According to ML-DFT-HSE06, TiUCsTe5 (Pmma, #51) has a predicted band gap of 0.0 eV.

At the ML-DFT-HSE06 level, Mo2RhAuSb2 (I41/amd) shows a predicted band gap of 0.0 eV.

According to ML-DFT-HSE06, Pt3PbO7 (R-3, #148) has a predicted band gap of 2.6 eV.

At the ML-DFT-HSE06 level, C19H19FeN (P2/m, #10) shows a predicted band gap of 4.1 eV.